{"compound": "La2Pt8Ge", "space_group": "Amm2", "method": "ML-DFT (r2SCAN)", "mean linear thermal expansion at 300 K [ppm/K]": 9.4}
{"compound": "Bi2Al4O9", "space_group": "Pbam", "method": "ML-r²SCAN, quasi-harmonic to first order", "mean linear thermal expansion at 300 K by r2SCAN [10⁻⁶/K]": 4.6}
{"compound": "Co6GeIn2O", "space_group": "Fm-3m", "method": "ML-r²SCAN, quasi-harmonic to first order", "mean linear thermal expansion at 300 K by r2SCAN [10⁻⁶/K]": 14.3}
{"compound": "BaIrO4Ra", "space_group": "I41/acd", "method": "ML-DFT (r2SCAN)", "mean linear thermal expansion at 300 K [ppm/K]": 11.3}
{"compound": "Ca3Ta2N6", "space_group": "I4/mmm", "method": "ML-DFT (r2SCAN)", "mean linear thermal expansion at 300 K [ppm/K]": 9.8}
{"compound": "Ca2Tb2Os2C", "space_group": "P-4", "method": "ML-r²SCAN, quasi-harmonic to first order", "mean linear thermal expansion at 300 K by r2SCAN [10⁻⁶/K]": 8.4}
{"compound": "Ba2Ag5Ga4", "space_group": "Fmmm", "method": "ML-r²SCAN, quasi-harmonic to first order", "mean linear thermal expansion at 300 K by r2SCAN [10⁻⁶/K]": 19.8}
{"compound": "CaHfN4SrZr", "space_group": "I-42m", "method": "ML-r²SCAN, quasi-harmonic to first order", "mean linear thermal expansion at 300 K by r2SCAN [10⁻⁶/K]": 7.9}
{"compound": "C2Sc5", "space_group": "P21/m", "method": "ML-r²SCAN, quasi-harmonic to first order", "mean linear thermal expansion at 300 K by r2SCAN [10⁻⁶/K]": 7.9}
{"compound": "P2Rh7Sr3", "space_group": "R-3m", "method": "ML-r²SCAN, quasi-harmonic to first order", "mean linear thermal expansion at 300 K by r2SCAN [10⁻⁶/K]": 11.4}
{"compound": "GaNa3Si8", "space_group": "Cmm2", "method": "ML-r²SCAN, quasi-harmonic to first order", "mean linear thermal expansion at 300 K by r2SCAN [10⁻⁶/K]": 13.3}
{"compound": "O3ZnZr", "space_group": "R3c", "method": "ML-DFT (r2SCAN)", "mean linear thermal expansion at 300 K [ppm/K]": 7.7}
{"compound": "Be2Co3NiSi3", "space_group": "Cmcm", "method": "ML-DFT (r2SCAN)", "mean linear thermal expansion at 300 K [ppm/K]": 9.7}
{"compound": "As25Ga26Lu2P3", "space_group": "Pnma", "method": "ML-DFT (r2SCAN)", "mean linear thermal expansion at 300 K [ppm/K]": 7.0}
{"compound": "N6PTi5", "space_group": "C2/m", "method": "ML-r²SCAN, quasi-harmonic to first order", "mean linear thermal expansion at 300 K by r2SCAN [10⁻⁶/K]": 8.9}
{"compound": "HfIrSi", "space_group": "Pnma", "method": "ML-DFT (r2SCAN)", "mean linear thermal expansion at 300 K [ppm/K]": 7.1}
{"compound": "Ba3Er2O12Se3", "space_group": "C2", "method": "ML-r²SCAN, quasi-harmonic to first order", "mean linear thermal expansion at 300 K by r2SCAN [10⁻⁶/K]": 11.5}
{"compound": "Am4S7", "space_group": "P-42m", "method": "ML-r²SCAN, quasi-harmonic to first order", "mean linear thermal expansion at 300 K by r2SCAN [10⁻⁶/K]": 14.9}
{"compound": "BIn9", "space_group": "Pmmn", "method": "ML-r²SCAN, quasi-harmonic to first order", "mean linear thermal expansion at 300 K by r2SCAN [10⁻⁶/K]": 21.3}
{"compound": "N3SnY4", "space_group": "P63/mmc", "method": "ML-DFT (r2SCAN)", "mean linear thermal expansion at 300 K [ppm/K]": 8.6}
{"compound": "Sc5Sr6N7", "space_group": "P-3m1", "method": "ML-r²SCAN, quasi-harmonic to first order", "mean linear thermal expansion at 300 K by r2SCAN [10⁻⁶/K]": 10.7}
{"compound": "Ga2Cu3Hg2S2O14", "space_group": "P21", "method": "ML-r²SCAN, quasi-harmonic to first order", "mean linear thermal expansion at 300 K by r2SCAN [10⁻⁶/K]": 9.0}
{"compound": "Al3BeLaO7", "space_group": "Pc", "method": "ML-r²SCAN, quasi-harmonic to first order", "mean linear thermal expansion at 300 K by r2SCAN [10⁻⁶/K]": 6.2}
{"compound": "AlO4Ta", "space_group": "Cmmm", "method": "ML-r²SCAN, quasi-harmonic to first order", "mean linear thermal expansion at 300 K by r2SCAN [10⁻⁶/K]": 5.1}
{"compound": "Zr10NiGe8B4", "space_group": "Pnnm", "method": "ML-DFT (r2SCAN)", "mean linear thermal expansion at 300 K [ppm/K]": 8.5}
{"compound": "AsS2SbSe", "space_group": "P21/c", "method": "ML-r²SCAN+rVV10, quasi-harmonic to first order", "mean linear thermal expansion at 300 K by r2SCAN [10⁻⁶/K]": 17.3}
{"compound": "BaMo3O8", "space_group": "P21/m", "method": "ML-r²SCAN, quasi-harmonic to first order", "mean linear thermal expansion at 300 K by r2SCAN [10⁻⁶/K]": 6.3}
{"compound": "AgAs4PSi3Zn2", "space_group": "I-42d", "method": "ML-DFT (r2SCAN)", "mean linear thermal expansion at 300 K [ppm/K]": 7.3}
{"compound": "Ga3O3Os", "space_group": "P63/m", "method": "ML-r²SCAN, quasi-harmonic to first order", "mean linear thermal expansion at 300 K by r2SCAN [10⁻⁶/K]": 5.8}
{"compound": "B2CoReW", "space_group": "Imm2", "method": "ML-r²SCAN, quasi-harmonic to first order", "mean linear thermal expansion at 300 K by r2SCAN [10⁻⁶/K]": 5.5}
{"compound": "Hf7O16Sr2", "space_group": "R-3", "method": "ML-r²SCAN, quasi-harmonic to first order", "mean linear thermal expansion at 300 K by r2SCAN [10⁻⁶/K]": 7.0}
{"compound": "MgRh5Zr6", "space_group": "Immm", "method": "ML-DFT (r2SCAN)", "mean linear thermal expansion at 300 K [ppm/K]": 9.1}